# Approximate values from a learned model for materials that may not exist (not calculations)

crystal	symmetry	case	theory	remark	result
Y$_{8}$CP$_{3}$Se$_{4}$	R-3m	-	ML-r²SCAN	-	r2SCAN plasma frequency 3.91 eV
interface of GaN with Mg$_{0.25}$Cd$_{0.0625}$Zn$_{0.6875}$O, (10−10) orientation, at the in-plane lattice constant of GaN	-	-	ML-HSE06 + SOC	this method failed a lab check	band offset VBM(GaN) − VBM(Mg$_{0.25}$Cd$_{0.0625}$Zn$_{0.6875}$O) 0.15 eV
Ir$_{4}$O	P2/c	(12-1) face	ML-PBEsol	-	work function 5.60 eV
FeP	Pnma	P$_{\mathrm{i}}$ diffusion, path: the easiest	ML-r2SCAN on a learned potential's paths	-	diffusion barrier 0.87 eV
P	R-3m	dilute Ir solute	ML-r2SCAN+rVV10	-	ΔH$_{sol}$ (elemental solute reference) 0.23 eV
Ba2Sc2Se5	P-3m1	(0001) surface, from the bulk band edges	ML-HSE06	-	ionization potential (IP) 6.27 eV
single-layer antimonene/HfTe$_{2}$ interface	-	-	ML-r2SCAN+rVV10	-	unrelaxed work of separation W$_{sep}$ 0.22 J m-2
Sc$_{2}$Cd$_{3}$Sn$_{3}$	Pmmm	-	ML-r2SCAN+rVV10	-	B$_{0}$ 72 GPa
Zr$_{4}$Fe$_{2}$C$_{3}$	P-3m1	(0001) face	ML-r²SCAN	-	work function 4.22 eV
BaRuO$_{3}$	C222$_{1}$	(110) face	ML-r²SCAN	-	work function 3.04 eV
amorphous Bi$_{25.6}$Si$_{12}$O$_{62.4}$	-	-	ML-r2SCAN+rVV10	a learned potential made the glass	Young's modulus (Y) 52.2 GPa
V(AsO$_{4}$)F	C2/m	-	ML-HSE06	-	estimated band-gap energy 3.03 eV
TaV$_{2}$ contact to Ge(110)	-	-	ML-r2SCAN with HSE06 band edges	this method failed a lab check	n-type Schottky barrier height 0.57 eV
Sr$_{8}$Ti$_{3}$Nb$_{4}$O$_{24}$	P-3m1	carriers: electrons	ML-HSE06 without spin-orbit coupling, over all directions	-	electron effective mass m* 0.86 m_0
TlCaP3O9	P-3	-	ML-r²SCAN	without LO-TO splitting	highest optical phonon frequency at Γ 1290 cm-1
interface of InP with Al$_{0.4375}$Ga$_{0.5625}$As$_{0.5}$Sb$_{0.5}$, (001) orientation, at the in-plane lattice constant of GaSb	-	-	ML-HSE06 + SOC	this method failed a lab check	band offset VBM(InP) − VBM(Al$_{0.4375}$Ga$_{0.5625}$As$_{0.5}$Sb$_{0.5}$) -0.51 eV
SrRuPd	P3	-	ML-r²SCAN	-	ω$_{p}$ 2.71 eV
Mg$_{4}$Fe$_{3}$Ag$_{2}$Ru$_{3}$	C2/m	-	ML-r²SCAN	-	estimated band-gap energy 0.00 eV
amorphous Ge$_{15.3}$Zn$_{9.9}$W$_{7.8}$Sn$_{1}$O$_{66}$	-	-	ML-r²SCAN	a learned potential made the glass	low-frequency dielectric constant 9.1
Cu$_{5}$FeRh$_{6}$O$_{13}$	P-6m2	-	ML-r2SCAN+U	-	B$_{0}$ 188 GPa
Ra$_{6}$Sr$_{3}$Zn$_{2}$CoO$_{12}$	Cc	-	ML-r2SCAN+U	-	orientation-averaged linear expansion coefficient α(300 K) 13.0 ppm/K
Ni$_{3}$Sb contact to BP(110)	-	-	ML-r²SCAN	-	specific interfacial energy 1.22 J m-2
Ba$_{2}$CoPd$_{2}$O$_{8}$	R-3	(11-20) face, from the bulk band edges	ML-HSE06	-	ionization potential (IP) 6.73 eV
ordered In$_{0.25}$Al$_{0.75}$Sb	P-43m	-	ML-r2SCAN+rVV10	-	orientation-averaged linear expansion coefficient α(300 K) 4.8 ppm/K